Surrogate-model predictions

Calculations on a defect pair of the nickel interstitial and fluorine incorporated on the oxygen sublattice in monoclinic HfO₂ in P2₁/c, monoclinic with ML-HSE06 yield a binding energy E_b (Fermi energy at the conduction band edge, energy cost of separating the pair) of 0.94 eV.
With estimated HSE06, we obtain for La on C's site next to P on C's site in 4H-SiC in P63mc a binding energy E_b (La_C⁰ + P_C⁺ -> (La_C-P_C)⁺, energy cost of separating the pair) of 0.2 eV.
Calculations on a defect pair of selenium incorporated on the oxygen sublattice and fluorine incorporated on the oxygen sublattice in θ-Al₂O₃ in C2/m, monoclinic with ML-estimated HSE06 (remark: shallow levels aren't counted) yield a (3+/2+) level relative to the valence band maximum of 0.53 eV.
Calculations on a defect pair of rhenium incorporated on the tin sublattice and bromine incorporated on the oxygen sublattice in rutile SnO₂ with estimated HSE06 yield a binding energy E_b (Br_O⁺ + Re_Sn⁺ -> (Br_O-Re_Sn)²⁺, energy cost of separating the pair) of -0.27 eV.
Calculations on Sb on Si's site next to interstitial Li in diamond cubic Si in Fd-3m with ML-predicted HSE06 yield a binding energy E_b (Sb_Si⁺ + Liᵢ⁺ + 2 e⁻ -> (Sb_Si-Liᵢ)⁰, energy cost of separating the pair) of -0.1 eV.
With ML-HSE06, we obtain for a defect pair of the iron interstitial and indium incorporated on the gallium sublattice in beta-Ga₂O₃ a binding energy E_b (In_Ga⁰ + Feᵢ²⁺ -> (In_Ga-Feᵢ)²⁺, energy cost of separating the pair) of -0.03 eV.
With ML-predicted HSE06, we obtain for In on Zr's site next to Si on O's site in monoclinic ZrO2 in P21/c a binding energy E_b (In_Zr⁻ + Si_O²⁻ -> (In_Zr-Si_O)³⁻, energy cost of separating the pair) of 0.17 eV.
With surrogate HSE06, we obtain for a defect pair of the hydrogen interstitial and sodium incorporated on the silicon sublattice in beta-Si₃N₄ (remark: shallow levels aren't counted) a (-/2-) level relative to the valence band maximum of 1.83 eV.
With ML-predicted HSE06, we obtain for a defect pair of zinc incorporated on the boron sublattice and silicon incorporated on the boron sublattice in h-BN a binding energy E_b (Si_B⁻ + Zn_B⁻ -> (Si_B-Zn_B)²⁻, energy cost of separating the pair) of 0.24 eV.
With ML-estimated HSE06, we obtain for migration of the Sb_Y–V_Y pair in YOF in R3̄m, rhombohedral (rhombohedral, -1 charge state) a migration barrier of 3.35 eV.
Calculations on a defect pair of silicon incorporated on the oxygen sublattice and copper incorporated on the zinc sublattice in wurtzite ZnO with estimated HSE06 (remark: shallow levels aren't counted) yield a (+/0) level's depth below the conduction band minimum of 1.21 eV.
With surrogate r2SCAN, we obtain for migration of the Si_Cd–V_Cd pair in CdTe in F4̄3m, cubic (zinc-blende, -2 charge state) a migration barrier of 1.51 eV.
Calculations on migration of the As_F–V_F pair in CaF₂ in Fm3̄m, cubic (fluorite-type, +1 charge state) with ML-predicted r2SCAN yield a migration barrier of 2 eV.
With surrogate HSE06, we obtain for a defect pair of phosphorus incorporated on the scandium sublattice and nitrogen incorporated on the oxygen sublattice in C-type Sc₂O₃ a binding energy E_b (Fermi energy at mid-gap, energy cost of separating the pair) of 1.85 eV.
Calculations on a defect pair of germanium incorporated on the yttrium sublattice and carbon incorporated on the oxygen sublattice in bixbyite Y₂O₃ with ML-HSE06 yield a binding energy E_b (C_O⁶⁺ + Ge_Y⁺ -> (C_O-Ge_Y)⁷⁺, energy cost of separating the pair) of -0.23 eV.
With estimated HSE06, we obtain for a defect pair of gallium incorporated on the aluminum sublattice and arsenic incorporated on the nitrogen sublattice in wurtzite AlN a binding energy E_b (As_N³⁺ + Ga_Al⁰ -> (As_N-Ga_Al)³⁺, energy cost of separating the pair) of 0.4 eV.
With ML-HSE06, we obtain for Ca on Si's site next to a vacancy of Si in α-quartz SiO2 in P3221 (remark: shallow levels aren't counted) a (-/2-) level relative to the valence band maximum of 3.61 eV.
Calculations on a defect pair of the lithium interstitial and titanium incorporated on the gallium sublattice in wurtzite GaN in P6₃mc, hexagonal with ML-predicted HSE06 yield a binding energy E_b (Fermi energy at the valence band edge, energy cost of separating the pair) of -0.38 eV.
With estimated HSE06, we obtain for a defect pair of gallium incorporated on the phosphorus sublattice and iron incorporated on the indium sublattice in zinc-blende InP (remark: shallow levels aren't counted) a (0/-) level relative to the valence band maximum of 0.89 eV.
With ML-estimated HSE06, we obtain for Cl on S's site next to Ga on Mo's site in 2H-MoS2 in P63/mmc (remark: shallow levels aren't counted) a (-/2-) level's depth below the conduction band minimum of 0.57 eV.
With ML-HSE06, we obtain for a defect pair of potassium incorporated on the gallium sublattice and beryllium incorporated on the gallium sublattice in InGaZnO₄ in P2/m, monoclinic (an ordered alloy) a binding energy E_b (Be_Ga⁻ + K_Ga⁰ -> (Be_Ga-K_Ga)⁻, energy cost of separating the pair) of 1.1 eV.
Calculations on Te migration by the vacancy mechanism in LiTaO3 in R3c (rhombohedral, on O's site, paired with a vacancy of O, charge 0) with ML-predicted HSE06 yield a migration barrier of 3.73 eV.
With ML-estimated HSE06, we obtain for a defect pair of fluorine incorporated on the oxygen sublattice and boron incorporated on the hafnium sublattice in ordered Hf₀.₅Zr₀.₅O₂ in Pc, monoclinic (an ordered alloy) (remark: shallow levels aren't counted) a (0/2-) level relative to the valence band maximum of 5.06 eV.
With surrogate r2SCAN, we obtain for iron interstitial migration in In₂O₃ in Ia3̄, cubic (bixbyite, +1 charge state) a migration barrier of 0.56 eV.
Calculations on Be on C's site next to Ga on C's site in C in Fd-3m with ML-estimated HSE06 (remark: shallow levels aren't counted) yield a (+/0) level relative to the valence band maximum of 0.38 eV.
With estimated HSE06, we obtain for a defect pair of yttrium incorporated on the silicon sublattice and barium incorporated on the silicon sublattice in zircon-type HfSiO₄ a binding energy E_b (Ba_Si⁻ + Y_Si⁻ -> (Ba_Si-Y_Si)²⁻, energy cost of separating the pair) of 0.23 eV.
Calculations on a defect pair of a lanthanum monovacancy and arsenic incorporated on the lanthanum sublattice in rhombohedral LaAlO₃ with ML-HSE06 yield a binding energy E_b (As_La²⁻ + V_La³⁻ -> (As_La-V_La)⁵⁻, energy cost of separating the pair) of -0.5 eV.